Estimates for ideal, clean interfaces

Hf(0001) (P6_3/mmc) on a TiRu(110) (Pm-3m) substrate by ML-r2SCAN+rVV10 -> work of separation 4.72 J/m^2